Output of a DFT surrogate for real and hypothetical materials

compound  space group  method  resistivity ρ at 300 K [μΩ-cm]
tetragonal Ti8PAu6N6  P-4m2, No. 115  ML-PBEsol + SOC  35
monoclinic Y5Sc12S11  Cm, No. 8  ML-DFT (r2SCAN)  115
hexagonal Hf3Ti2SnB8  P-6m2, No. 187  ML-DFT (r2SCAN)  11
tetragonal MgAg  P4/nmm, No. 129  ML-DFT (r2SCAN)  4.1
cubic MgZrAl4  Fd-3m, No. 227  ML-DFT (PBEsol)  28
monoclinic YMgPaRh3  C2, No. 5  ML-DFT (r2SCAN)  32
rhombohedral Si12Ni6Rh2Au  R3m, No. 160  ML-DFT (r2SCAN)  19
cubic Er3Ti8Zn5Ni7  Im-3m, No. 229  ML-DFT (r2SCAN)  120
AgAu2Ga2  I4/mmm  ML-PBEsol + SOC  14
hexagonal V4SnC2As  P-6m2, No. 187  ML-DFT (r2SCAN)  32
CrB-type ThPt  -  ML-PBEsol + SOC  16
monoclinic Zr3Ti2B8N  C2, No. 5  ML-DFT (r2SCAN)  12
tetragonal IrIn3  P4_2/mnm, No. 136  ML-DFT (PBEsol)  73
orthorhombic HoHf6Si3Ru2C5  Imm2, No. 44  ML-DFT (r2SCAN)  57
rhombohedral Zr5HB8  R-3m, No. 166  ML-DFT (r2SCAN)  12
trigonal Sn4Sb  P-3m1, No. 164  ML-DFT (r2SCAN)  29
monoclinic Ta4ZnIn6Te16  Cm, No. 8  ML-DFT (r2SCAN)  191
rhombohedral Li3Ca2N2  R-3m, No. 166  ML-DFT (r2SCAN)  12
cubic Zr4Ir7Ge6  Im-3m, No. 229  ML-DFT (r2SCAN)  85
rhombohedral InHo3  R-3m, No. 166  ML-PBEsol + SOC  90
orthorhombic LaSn  Cmcm, No. 63  ML-DFT (r2SCAN)  55
SrPd8Zn4  I4/mmm  ML-DFT (r2SCAN)  10
tetragonal Be2Ga2CuB  I4/mmm, No. 139  ML-DFT (r2SCAN)  13
orthorhombic DyCd5  Cmmm, No. 65  ML-DFT (r2SCAN)  15